- Ca4Ta3Ge in Pmm2: ML-DFT (r2SCAN) resistivity scaling figure of merit ρλ for the best axis 18.0 ×10⁻¹⁶ Ω m²